Machine-learning estimates, not calculations

MoSe2(0001) on a RbBr(100) substrate; estimated r²SCAN+rVV10; work of separation (WoS): 0.24 J/m2